Learned estimates of DFT results for known or invented materials.

Calculations on non-crystalline ZrNH (atomic ratio Zr:N:H = 34:51:15, 2.341 g/cc) with ML-r2SCAN+rVV10 (remark: a learned potential made the glass) yield a formation energy of -1.59 eV/atom. Calculations on the In0.1875Al0.0625Ga0.75N/AlxGa1−xN (x = 0.0625) heterojunction on AlN(10−10) with ML-HSE06+SOC (remark: this method failed a lab check) yield an electron barrier from the first layer into the second of 0.55 eV. With ML-r2SCAN+rVV10, we obtain for ZnMnTe2 in P3m1 a shear modulus of 16.0 GPa. Calculations on the YS–Si(100) interface with ML-r²SCAN yield an interface energy of 0.73 J/m². With ML-HSE06, we obtain for SmO(NO3) in Cmme (remark: 4f levels left out) an estimated band gap of 4.49 eV. With ML-r²SCAN, we obtain for Sc15GaC3S10 in Cmmm an estimated band gap of 0.00 eV. Calculations on C6H15Cl2N in P-1 with ML-r2SCAN+rVV10 yield a hole mass of 8.0 m_e. With ML-r2SCAN+U, we obtain for In16FeNi7S48 in C2/m a bulk modulus of 42.4 GPa.